{"formula": "Ag3Sn/AlGaN2 (0001) Schottky contact", "xc": "ML-r2SCAN with HSE06 band edges", "remark": "this method failed a lab check", "electron injection barrier [eV]": 1.53}
{"formula": "P63mc MgTe(10-10) on R-3m Ca2AsI(10-14)", "xc": "ML-r2SCAN+rVV10 with HSE06 band edges", "VBM of MgTe relative to Ca2AsI [eV]": -0.72}
{"formula": "Tb (0001)/Al (111) interface", "xc": "ML-r2SCAN+rVV10", "remark": "this method failed a lab check", "work of interfacial separation [J/m2]": 2.60}
{"formula": "tetragonal Ra4GeTe2", "sg": "No. 122", "case": "Sn_Ra", "xc": "ML-HSE06", "remark": "further charges may be stable", "E(0/-1) - E_VBM [eV]": 0.92}
{"formula": "ML PdSe2/ZrC (100)", "xc": "ML-r2SCAN+rVV10", "Wad (unrelaxed) [J/m2]": 1.30}
{"formula": "In0.25Ga0.75As0.25Sb0.75/In0.625Ga0.375As on GaSb(001)", "xc": "ML-HSE06 + spin-orbit coupling", "remark": "this method failed a lab check", "VBM of In0.25Ga0.75As0.25Sb0.75 relative to In0.625Ga0.375As [eV]": 0.36}
{"formula": "Mg8CuAl3", "sg": "P63mc", "xc": "ML-r²SCAN", "unscreened plasma frequency [eV]": 4.13}
{"formula": "Ta3N5 (001) with a TaO2 (100) overlayer", "xc": "ML-r2SCAN+rVV10 with HSE06 band edges", "remark": "this method failed a lab check", "electron injection barrier [eV]": 0.14}
{"formula": "triclinic Rb2Al12SN10O3", "sg": "No. 2", "xc": "ML-HSE06", "predicted band gap Eg [eV]": 4.39}
{"formula": "rhombohedral Sr2Re3W3N6", "sg": "No. 166", "xc": "ML-r²SCAN", "modulus of elasticity in shear [GPa]": 138}
{"formula": "tetragonal Nb2Ir3Al", "sg": "No. 123", "xc": "ML-r²SCAN", "modulus of elasticity in shear [GPa]": 132}
{"formula": "hexagonal Sc5AgRh4", "sg": "No. 191", "xc": "ML-r²SCAN", "unscreened plasma frequency [eV]": 4.03}